# Learned estimates of DFT results for materials that may not exist (not simulated directly)

[ML-DFT (r2SCAN)] nickel (Ni) (P6_3/mmc), dilute Ta impurity: heat of solution from its element = -1.0 eV
[ML-r2SCAN with hybrid band edges] InGaAs2 covered by a-Y0.7Mg0.3O1.35 (remark: a learned potential made the glass; this method failed a lab check): electron barrier = 2.6 eV
[ML-DFT (r2SCAN)] Ni8Pd6Pt3Pb3 (P-42m), (001) face: work function = 4.2 eV
[ML-DFT (r2SCAN)] Sr5InAl8 (R-3m), (0001) face: work function = 2.5 eV
[ML-DFT (r2SCAN)] melt-quenched amorphous SiAlLaON (29.3 at.% Si, 8.1 at.% Al, 1.2 at.% La, 39.3 at.% O and 22.1 at.% N) (remark: a learned potential made the glass): formation energy = -2.2 eV/atom
[ML-r2SCAN+rVV10 with HSE06 band edges] TiSe2 contact to 1L MoS2 (remark: this method failed a lab check): electron barrier = 1.2 eV
[ML-DFT (r2SCAN)] Cr6In6BPd3C3 (R3m): plasma frequency = 2.2 eV
[ML-r2SCAN with HSE06 band edges] WIr3 in contact with Cd2SeTe(001) (remark: this method failed a lab check): electron barrier = 0.2 eV
[ML-DFT (r2SCAN)] FeZr/a-Al2O3 interface (remark: a learned potential made the glass; this method failed a lab check): effective work function = 3.6 eV
[ML-DFT-PBEsol] FeSi2Ni (C2/m): resistivity at 300 K = 28 μΩ cm
[ML-r2SCAN+rVV10] Na2LiBiO4 (Immm): hole mass = 3 m_e
[ML-r2SCAN+rVV10] melt-quenched amorphous hafnium silicon lanthanum oxide (Hf0.65Si0.3La0.05O1.975) (remark: a learned potential made the glass): formation energy = -3.5 eV/atom